Neural-network predictions (not first-principles results)

Calculations on the Ba impurity in Co at T = 550 K with ML-r²SCAN yield a ΔG_seg at grain boundaries of -2.2 eV.